Approximate values from a learned model for real and hypothetical materials (not simulated directly)

ML-r2SCAN predicts that Ba9ZnIn2Ga6 (R-3m) has an ε″ (interband, 1.5 eV) of 21.8.
ML-r²SCAN+U gives Ca2Cd2O7 (Fd-3m) an ε″ (interband, 1.5 eV) of 3.02.
ML-r2SCAN gives BaAgTlSn2 (I-4m2) an ε″ (interband, 1.5 eV) of 23.9.
ML-r2SCAN gives Pt4In3Ga (P21/m) an ε″ (interband, 1.5 eV) of 17.3.
ML-r2SCAN predicts that TiIrSn4 (Cmcm) has an ε″ (interband, 1.5 eV) of 32.6.
ML-r2SCAN predicts that Y2BeIn8Co2Au (Cm) has an ε″ (interband, 1.5 eV) of 33.0.
ML-r2SCAN predicts that CrRh2Zn (Fm-3m) has an ε″ (interband, 1.5 eV) of 46.7.
ML-r2SCAN predicts that Pt3Ag3Au2 (Pmmm) has an ε″ (interband, 1.5 eV) of 20.3.
ML-r²SCAN+rVV10 predicts that AgSe (C2/m) has an ε″ (interband, 1.5 eV) of 7.3.
ML-r2SCAN gives LaMg9Ag3S6 (Pmn21) an ε″ (interband, 1.5 eV) of 12.1.
ML-r2SCAN predicts that Ir4B (Pmmn) has an ε″ (interband, 1.5 eV) of 40.3.
ML-r2SCAN gives Ti2FePt2AgAl2 (P-4m2) an ε″ (interband, 1.5 eV) of 21.5.